Machine-learned estimates follow: all values approximate what the named method would give, and none is a calculation or measurement. Some random noise has been added.

This section concerns a nearest-neighbor Bi_In–Zr_In pair in cubic diindium trioxide, whose binding energy (neutral pair from neutral constituents, positive = bound) in estimated HSE06 is 0.3 eV.
Note that the estimated HSE06 defect-defect binding energy for substitutional Cr on the Te site and Bi substituting for Mo in adjacent positions in the ML molybdenum ditelluride lattice (remark: all defects neutral) is 1.7 eV.
The estimated HSE06 prediction for the binding energy (positive if they attract) (between neutral defects) of the (Cr_{Ca}–Mn_{i}) defect complex in fluorite CaF2 is about 4.2 eV.
The estimated HSE06 result for the complex binding energy (neutral pair from neutral constituents, energy cost of separating the pair) of Bi on C's site next to Co on Si's site in 3C-SiC (F-43m) is about 3.8 eV.
The estimated HSE06 data give the association energy for neutral pair from neutral constituents (isolated defects minus complex) for the P-vacancy pair (P(B)–V(B)) in BN (F-43m, No. 216) as 5.70 eV.
Estimated HSE06 predicts the E_bind (positive means attraction) for neutral defects for the boron–phosphorus complex (Bᵢ–P_N) in c-BN to be 0.84 eV.
Based on estimated HSE06, the binding energy (positive if they attract) (between neutral defects) for interstitial Al next to interstitial S in Si2N2O (Cmc21) is estimated at 4.9 eV.
The estimated HSE06 number for the complex binding energy (neutral pair from neutral constituents, > 0 is attractive) of interstitial Ag next to interstitial Au in theta-Al2O3 (C2/m) is about 2.74 eV.
Q: What is the estimated HSE06 pair binding energy for neutral pair from neutral constituents (positive means attraction) for the complex formed by Au on the Zn site and Na on the Zn site in cubic SZn? A: 0.79 eV.
